Machine-learning estimates (not simulated directly).

Q: What does ML-DFT (r2SCAN) give for VIr on β-Ga2O3(100)?
A: The energy per unit interface area is 0.99 J m-2.

Task: estimate the ML-DFT (r2SCAN) result for Cs3MnO4 in I4/mmm.
Answer: effective mass of electrons 5.6 m_e

Task: estimate the ML-r2SCAN+rVV10 result for the neutral Y vacancy in LiBaYSe3 in Cmcm (Y-rich regime).
Answer: E_f 8.81 eV

Task: estimate the ML-r2SCAN+rVV10 with HSE06 band edges result for P42/mnm CoGa3(111) on P-3m1 HfSe2(0001) (remark: this method failed a lab check).
Answer: φBn 0.20 eV